Estimated by a model fitted to DFT

Within surrogate HSE06, the first-neighbour pair formed by As on the In sublattice and Sn substituting for In in zinc-blende InP (space group F-43m) is found to have a binding energy with pair and constituents neutral of 0.14 eV.